According to an ML model of a dielectric-dependent hybrid+SOC, the BaSnO3/Ba0.5Sr0.5ZrO3 heterojunction, (001) orientation, at the in-plane lattice constant of Ca0.5Pb0.5Zr0.5Hf0.5O3 (remark: this method failed a lab check) has a valence band offset (BaSnO3 relative to Ba0.5Sr0.5ZrO3) of -0.15 eV.

At the ML-r²SCAN+rVV10 level, Tl5Rb3Br8 in Cm shows an electron band mass of 0.61 m_e.

According to ML-r2SCAN, Mn in dilute solid solution in Pt has a solution enthalpy referenced to the pure solute element of -2.15 eV.

At the ML-HSE06 level, the Ga(Si) defect in NaSi in C2/c (remark: further charges may be stable) shows a (-/0) level relative to the valence band maximum of 0.67 eV.

At the ML-r2SCAN level, a (010)-oriented surface of OFe4 in Fmmm shows a work function of 4.24 eV.

According to ML-r²SCAN+D3, amorphous Sb16Ga19Se53S12 (remark: a learned potential made the glass) has a formation energy of -0.37 eV per atom.

At the ML-r2SCAN level, a (010)-oriented surface of Nd2Mn3Si5 in Ibam shows a work function of 3.88 eV.

At the ML-r²SCAN+U level, Sr6Y3Ta2V2Mo3O26 in C2/m shows an electron band mass of 1.59 m_e.